At the ML-r2SCAN+rVV10 shifted to the HSE06 gap level, La2CuSbSe5 in Ima2 shows a refractive index along the c axis at 589 nm of 4.11. According to ML-r2SCAN+rVV10 shifted to the HSE06 gap, orthorhombic As6In2Sr5 in Pbam has a refractive index along the c axis at 589 nm of 3.64.